None of the values below was calculated or measured; each is a machine-learned estimate of what the named method would yield. Some random noise has been added.

What does ML-DFT-r2SCAN give for the minimum segregation energy (interface minus semiconductor interior, at the most favourable site) of the S_i defect at the Si(001) face beneath a layer of Er (hcp) (remark: an idealized interface)? about -6.98 eV.
Entry for Cd(0001) on LaOBr(001) with S impurities at 1.2e15 cm⁻² trapped beneath the film (remark: not checked against measurements): ML-DFT-r2SCAN relaxed work of separation = 0.0 J/m2.
The ML-DFT-HSE06 number for the Eb (neutral defects, positive if bound) of a defect pair of an Ag substitutional on Ge and a Ru substitutional on Si in zinc-blende Si0.5Ge0.5 (#216, an ordered alloy) is 0.5 eV.
Turning to the Ag(111)/Ni₂Si(210) junction incorporating O at an areal density of 9.7 nm^-2 (remark: this method has passed no lab check, and failed one on pairs that react), the ML-r²SCAN+rVV10 relaxed separation work amounts to 0.9 J/m2.
In ML-DFT-r2SCAN, the work of separation associated with a layer of Pt(111) on a substrate of WO₃(010) with 2.7e14 atoms/cm² of Mn sandwiched between them (remark: not checked against measurements) is 0.57 J/m2.
Estimated E_bind for neutral defects (isolated defects minus complex) for a defect pair of substitutional vanadium and interstitial W in Ge (germanium) (ML-DFT-HSE06): 2.10 eV.
Question: For the W$_{\mathrm{Y}}$-Ge$_{\mathrm{Y}}$ complex in cubic yttrium sesquioxide, what is the complex binding energy (energy cost of separating the pair) for neutral defects in ML-DFT-HSE06? Answer: 1.7 eV.
Turning to TiN(001) on NaCl(001) with 9.0 S atoms per square nanometre where the two meet (remark: this method failed a lab check: a work of adhesion's change between two substrates), the ML-r²SCAN+rVV10 relaxed adhesion energy (work per area to split the interface, minimized over which surface keeps the impurity) amounts to 0.45 J/m2.
Within the ML-DFT-HSE06 approximation, the binding energy (neutral defects, positive if bound) for Al on In's site next to As on O's site in bixbyite In2O3 (Ia-3) takes the value about -0.1 eV.
According to ML-r²SCAN+rVV10, the relaxed work of adhesion for Ag(111) on Ni₂Si(210) with 0.58 ML of N trapped beneath the film (remark: this method has passed no lab check, and failed one on pairs that react) equals about 1.5 J/m2.
Checked the ML-DFT-r2SCAN relaxed interfacial work of separation for the W(110)/Ti₅Si₃(101̄0) interface with an amount of Cr equivalent to 0.41 ML (remark: not checked against measurements) and got 3.79 J/m2.
The ML-DFT-HSE06 result for the neutral-state binding energy of the first-neighbour pair formed by the Be-on-Mo substitution and B occupying one Mo site in ML MoSe₂ is 1.0 eV.
